At the ML-r2SCAN level, CaRh2Al9 (P6/mmm) shows an incompressibility of 93 GPa.